Formula, Space group, Method, Shear modulus [GPa]
KSc3S4, R-3, ML-DFT-r2SCAN, 44.4